Neither calculated nor measured, every value below is a machine-learned model's estimate of what the named method would find. Some random noise has been added.

The short answer is that the ML-estimated r2SCAN interfacial work of separation (both surfaces relaxed, impurity retained by the one that binds it more strongly) for an overlayer of In(101) on N-ended tungsten carbide-type TaN(0001) with 3.0 atoms/nm² of C at the buried interface (remark: not checked against measurements) is 1.9 J/m2.
In this work, the work of separation after relaxation for the Cr(110)/Y2SiO5(001) (X2 oxyorthosilicate structure) interface with 7.6e14 atoms/cm² of Cl (remark: not checked against measurements) at the ML-estimated r2SCAN level is 0.2 J/m².
At the ML-estimated r2SCAN level, the relaxed work of separation (impurity left on the energetically preferred surface) for Rh(001) on TiO2(110) (rutile structure) with N at an areal density of 13.7 nm^-2 trapped beneath the film (remark: not checked against measurements) is about 0.1 J/m².
With the ML-estimated r2SCAN functional, the relaxed separation work for the Fe(110)/B-ended TiB2(0001) (aluminium diboride structure) junction incorporating F at a dose of 9.5e14 cm^-2 (remark: not checked against measurements) works out to about 2.1 J/m².
As for the K(110)/FeB-type TiSi(001) interface after the addition of 6.4 atoms of H per square nanometre (remark: this method has passed no lab check, and failed one on pairs that react), the relaxed separation work (lower of the values for leaving the impurity on the film or on the substrate) with ML-estimated r2SCAN+rVV10 comes out at 0.9 J/m².
